Calculated results with some random noise added

polar orthorhombic HfO2, Al on Hf's site next to Ti on Hf's site
functional: approximate HSE06
-2/-3 charge-state transition energy above the VBM: 5.39 eV